Rough figures, taken from calculations and perturbed at random

Task: estimate the approximate HSE06 result for a single H interstitial immediately neighbouring P on the Si sublattice in 4H-SiC.
Answer: fixed-charge binding energy (q = +2) 0.18 eV